According to ML-r2SCAN, quasi-harmonic to first order, MgAl2Se4 (I-4, #82) has a direction-averaged linear expansion coefficient αL(300 K) computed with the r2SCAN functional of 7.6 10⁻⁶/K. According to ML-r2SCAN, quasi-harmonic to first order, Ca2HfO4 (Pbca, #61) has a direction-averaged linear expansion coefficient αL(300 K) computed with the r2SCAN functional of 7.7 10⁻⁶/K. According to ML-DFT (r2SCAN), YHf3C2 (P-31m) has a mean linear CTE at 300 K of 6.0 10⁻⁶/K. According to ML-DFT (r2SCAN), NiRh4Ir7 (P-1, #2) has a mean linear CTE at 300 K of 7.3 10⁻⁶/K. According to ML-DFT (r2SCAN), LaRh2B2 (I4/mmm, #139) has a mean linear CTE at 300 K of 7.7 10⁻⁶/K. According to ML-r2SCAN, quasi-harmonic to first order, CsSmMnSe3 (Cmcm, #63) has a direction-averaged linear expansion coefficient αL(300 K) computed with the r2SCAN functional of 18.8 10⁻⁶/K. At the ML-r2SCAN, quasi-harmonic to first order level, Li4AgAl2 (Cmcm, #63) shows a direction-averaged linear expansion coefficient αL(300 K) computed with the r2SCAN functional of 27.1 10⁻⁶/K. At the ML-r2SCAN+rVV10, quasi-harmonic to first order level, ZrCuSb2 (P-3m1, #164) shows a direction-averaged linear expansion coefficient αL(300 K) computed with the r2SCAN functional of 13.5 10⁻⁶/K. According to ML-r2SCAN, quasi-harmonic to first order, Sc7B6Ge6N (R-3m) has a direction-averaged linear expansion coefficient αL(300 K) computed with the r2SCAN functional of 9.6 10⁻⁶/K. At the ML-r2SCAN, quasi-harmonic to first order level, CdTa2O6 (Pmn2_1, #31) shows a direction-averaged linear expansion coefficient αL(300 K) computed with the r2SCAN functional of 6.4 10⁻⁶/K. At the ML-DFT (r2SCAN) level, AlOF (R-3m) shows a mean linear CTE at 300 K of 9.0 10⁻⁶/K. At the ML-DFT (r2SCAN) level, TiCrP (P-62m) shows a mean linear CTE at 300 K of 8.4 10⁻⁶/K. According to ML-r2SCAN, quasi-harmonic to first order, Rh4Pd2In2C (I4/mmm, #139) has a direction-averaged linear expansion coefficient αL(300 K) computed with the r2SCAN functional of 10.7 10⁻⁶/K. At the ML-DFT (r2SCAN) level, Pd4InSn (Pmc2_1, #26) shows a mean linear CTE at 300 K of 14.2 10⁻⁶/K. According to ML-DFT (r2SCAN), HfTiCo3Pd3 (Pm-3m, #221) has a mean linear CTE at 300 K of 10.6 10⁻⁶/K. At the ML-r2SCAN+rVV10 level, GeSe (Pnma, #62) shows a mean linear CTE at 300 K of 11.5 10⁻⁶/K.